Predictions of a model fitted to DFT for real and hypothetical materials:

| Compound | Symmetry | Functional | Result |
|---|---|---|---|
| monoclinic Ta₂As₄O₁₅ | P2₁ | ML-r2SCAN | hole mass 14.4 m_e |
| hexagonal Cu₂U₃Sb₃ | P6₃/mmc | ML-r²SCAN, quasi-harmonic to first order | mean linear thermal expansion at 300 K by r2SCAN 12.0 10⁻⁶/K |